Estimates for ideal, clean interfaces

When the TaSi2(10-10) (P6422)/Mo3Al2C(110) (P4132) interface is calculated with ML-r²SCAN+rVV10, the work of separation W_sep is 4.42 J/m².

We ran ML-r²SCAN+rVV10 on Fd-3m Bi2Ir2O7(100) on P4/mmm CuAu(001) and found that its work of separation W_sep is 1.95 J/m².

When P4/nmm PrOI(001) on F-43m InP(110) is calculated with ML-r²SCAN+rVV10, the work of separation W_sep is 0.23 J/m².

We ran ML-r²SCAN+rVV10 on P-6m2 TaN(10-10) on Cc Cu2SiS3(010) (remark: this method failed a lab check: work of separation) and found that its work of separation W_sep is 0.58 J/m².

We ran ML-r²SCAN+rVV10 on the Mo2N(101) (I41/amd)/RbYS2(10-14) (R-3m) interface (remark: this method failed a lab check: work of separation) and found that its work of separation W_sep is 1.75 J/m².

When Imm2 Cu2GeTe3(010) on Fdd2 Y3Ge5(010) is calculated with ML-r²SCAN+rVV10, the work of separation W_sep is 0.97 J/m².

When the AuSn(10-10) (P63/mmc)/SnO(001) (P4/nmm) interface is calculated with ML-r²SCAN+rVV10 (remark: this method failed a lab check: work of separation), the work of separation W_sep is 0.4 J/m².

When the Pt3Ge2(101) (Pnma)/ZnAs(100) (Pbca) interface is calculated with ML-r²SCAN+rVV10 (remark: this method failed a lab check: work of separation), the work of separation W_sep is 1.37 J/m².

When La(111) on KTaO3(110) (cubic perovskite structure) is calculated with ML-r²SCAN+rVV10 (remark: this method failed a lab check: a work of adhesion's change between two substrates), the work of separation W_sep is 1.82 J/m².

When the Co2FeAl(110) (Fm-3m)/GaAs(110) (F-43m) interface is calculated with ML-r²SCAN+rVV10 (remark: this method failed a lab check: work of separation), the work of separation W_sep is 2.2 J/m².

We ran ML-r²SCAN+rVV10 on the Hf(10-10) (P63/mmc)/YSi2(11-20) (P6/mmm) interface and found that its work of separation W_sep is 2.9 J/m².

We ran ML-r²SCAN+rVV10 on P-31m Ta2N(11-2-1) on I4/mcm Mo5Ge3(110) and found that its work of separation W_sep is 3.88 J/m².